Formula, Space group, Case, Theory, Remark, Result
Hf, P63/mmc, Al at infinite dilution, ML-DFT (r2SCAN), -, heat of solution from its element -0.6 eV
W2SnO6, P21, -, ML-DFT (r2SCAN), -, formation energy -2.1 eV/atom
LuSiIrO5, P3, -, ML-DFT (r2SCAN), -, formation energy -2.5 eV/atom
Cs2Ni3S4, P63/mmc, F on S's site, ML-r2SCAN+rVV10 with HSE06 band edges, further charges may be stable, transition level above valence band (+1/0) 0.9 eV
DyNiB4, I4/mmm, -, ML-DFT (r2SCAN), -, plasma frequency 2.7 eV
RaCa2SnTe4, Fmm2, H_i, "an ML model of the study of a defect (r2SCAN, against HSE06's band edges)", further charges may be stable, "defect's formation energy in mid-gap, under the growth that favours it 1.6 eV"
Ru(0001) on NaF(001) (rock salt structure), -, -, ML-r2SCAN+rVV10 with HSE06 band edges, -, electron barrier 4.3 eV
MgFe(SO4)2, P1, -, ML-r2SCAN+U, -, formation energy -1.9 eV/atom
SrMn2O5, C2, -, ML-DFT (r2SCAN), -, mean lattice thermal conductivity with one isotope of each element at 300 K by the Boltzmann equation in r2SCAN 8 W/(m K)
cubic CdF2(110) on top of hexagonal WSe2(0001), -, -, ML-r2SCAN+rVV10 with HSE06 band edges, -, valence offset (film less substrate) -3.5 eV
Ti4Pt5Al, P63/mcm, -, ML-DFT (r2SCAN), -, predicted band gap 0.0 eV
cubic HfO2(110)/orthorhombic BaSi2O5(100) interface, -, -, ML-r2SCAN+rVV10, this method failed a lab check, work of separation 1.1 J/m²